{"formula": "Cr3AsAl(210) surface", "sg": "#113", "xc": "ML-PBEsol", "surface energy [J m⁻²]": 1.90}
{"formula": "interface of In0.125Ga0.875As0.125Sb0.875 with GaSb0.9375As0.0625, strained to GaSb (001)", "xc": "ML-HSE06 + spin-orbit coupling", "remark": "this method failed a lab check", "valence band offset ΔEv (positive if lower in GaAs0.0625Sb0.9375) [eV]": -0.01}
{"formula": "film of I4_1md NbAs(103) on Cmcm Ca3VN3(010)", "xc": "ML-r2SCAN+rVV10 with HSE06 band edges", "remark": "this method failed a lab check", "n-SBH [eV]": 1.23}
{"formula": "ordered WSe1.25S0.75(11-20) surface", "sg": "#160", "xc": "ML-r2SCAN+rVV10", "surface energy [J m⁻²]": 2.06}
{"formula": "NaSiO2", "sg": "#115", "xc": "ML-r2SCAN", "shear modulus G [GPa]": 31.8}
{"formula": "Tl8HfMo6O24", "sg": "#12", "xc": "ML-r2SCANh", "heat of formation [eV atom⁻¹]": -1.93}
{"formula": "Na2Ga2As3", "sg": "P21/c", "xc": "ML-r2SCAN", "electron band mass [m_0]": 0.262}
{"formula": "amorphous HfSiLaAlON (16.4 at.% Hf, 13.5 at.% Si, 10.1 at.% La, 2.1 at.% Al, 17.4 at.% O and 40.5 at.% N)", "xc": "ML-r2SCAN+rVV10", "remark": "a learned potential made the glass", "formation energy per atom (E_form) [eV atom⁻¹]": -2.08}
{"formula": "HfTh4Zr7O24", "sg": "#8", "xc": "ML-r2SCAN+U", "direction-averaged coefficient of linear thermal expansion (CLTE) at 300 K [10⁻⁶/K]": 8.0}
{"formula": "Sr11Nd7Be6AlCo7Si8", "sg": "P2/m", "xc": "ML-PBEsol", "shear modulus G [GPa]": 23.2}
{"formula": "La21CoPd6Pt2S10", "sg": "#71", "xc": "ML-r2SCAN", "electron-phonon resistivity at 300 K [uOhm cm]": 121}
{"formula": "Sr3Lu2Mn2O8", "sg": "#14", "xc": "ML-r2SCAN+U", "remark": "without LO-TO splitting", "top zone-centre optical mode [cm⁻¹]": 636}
{"formula": "NaPrW2O8", "sg": "#2", "xc": "ML-r2SCAN", "hole effective mass [m_0]": 5.1}
{"formula": "Mn", "sg": "#213", "case": "dilute Sc impurity", "xc": "ML-r2SCAN", "heat of solution with respect to the pure elemental solute [eV]": 0.10}
{"formula": "Ba2Sn3O8", "sg": "C2/m", "case": "Dy on Ba's site", "xc": "ML-HSE06", "remark": "further charges may be stable; 4f levels left out", "(+1/0) thermodynamic transition level above the valence band edge [eV]": 3.85}
{"formula": "LaSc3Se6", "sg": "P21/m", "case": "(010) surface", "xc": "ML-r2SCAN+rVV10", "surface energy [J m⁻²]": 0.78}
{"formula": "Ba3Ca2Ga4", "sg": "#12", "xc": "ML-r2SCAN", "estimated E_gap [eV]": 0.00}
{"formula": "amorphous Co72Ta13Ni15", "xc": "ML-r2SCAN", "remark": "a learned potential made the glass", "mass density ρm [g/cc]": 10.59}
{"formula": "Y4CS2", "sg": "#63", "xc": "ML-r2SCAN", "electron-phonon resistivity at 300 K [uOhm cm]": 75}
{"formula": "KNaAg2I4", "sg": "#23", "xc": "ML-r2SCAN+rVV10", "electron band mass [m_0]": 0.38}
{"formula": "spinel Hf3N4", "case": "Hf antisite on the N site (Hf(N)), under the most favorable growth conditions for the defect", "xc": "ML-r2SCAN with HSE06 band edges", "remark": "further charges may be stable", "defect formation energy at mid-gap [eV]": 4.20}
{"formula": "Mg3Cr2Ge3O12", "sg": "#160", "xc": "ML-HSE06", "estimated E_gap [eV]": 4.23}
{"formula": "BaSi(BO3)2", "sg": "R-3", "xc": "ML-r2SCAN+rVV10", "heat of formation [eV atom⁻¹]": -2.96}
{"formula": "InSb", "sg": "P63mc", "case": "Eu on In's site", "xc": "an ML model of the study of a defect (r2SCAN+rVV10, against HSE06's band edges)", "remark": "further charges may be stable", "defect formation energy (DFE) with EF at the center of the band gap, under defect-favoring growth conditions [eV]": 1.80}
{"formula": "interface of Cd0.5Hg0.5S with ZnTe, strained to Zn0.375Mg0.625Se (001)", "xc": "ML-HSE06 + spin-orbit coupling", "remark": "this method failed a lab check", "conduction band offset ΔEc (positive if lower in Hg0.5Cd0.5S) [eV]": 1.72}
{"formula": "LiBiCu2F8", "sg": "#2", "xc": "ML-r2SCAN", "hole effective mass [m_0]": 10.1}
{"formula": "SrZnOSe", "sg": "#63", "xc": "ML-r2SCAN", "hole effective mass [m_0]": 0.64}
{"formula": "Y5Zn4", "sg": "#14", "xc": "ML-r2SCAN", "heat of formation [eV atom⁻¹]": -0.31}
{"formula": "La2NiSnO6", "sg": "#14", "xc": "ML-r2SCAN+U", "heat of formation [eV atom⁻¹]": -2.81}
{"formula": "film of Fm-3m NdS(100) on P-4m2 CdZnTe2(100) [zincblende (110)], fit 3", "xc": "ML-r2SCAN+rVV10 with HSE06 band edges", "remark": "this method failed a lab check; 4f levels left out", "n-SBH [eV]": 0.50}
{"formula": "amorphous SiO2/HfO2 with an oxide layer of 75% Sn and 25% In", "xc": "ML-r2SCAN", "remark": "a learned potential made the glass; this method failed a lab check; the HfO2 is largely crystalline", "gate threshold voltage shift [V]": -0.043}
{"formula": "ZrGe2O6", "sg": "#15", "xc": "ML-r2SCAN", "low-frequency dielectric constant": 9.5}